| compound | theory | remark | conduction band offset (barrier for electrons) [eV] |
|---|---|---|---|
| a-NiZrO3/GaAs heterojunction | ML-r²SCAN with hybrid band edges | a learned potential made the glass; this method failed a lab check | 1.6 |